Output of a DFT surrogate for materials that may not exist (not first-principles results).

Sr3Ni/amorphous ZrO2; ML-r2SCAN meta-GGA (remark: a learned potential made the glass); unrelaxed work of separation: 2.85 J/m²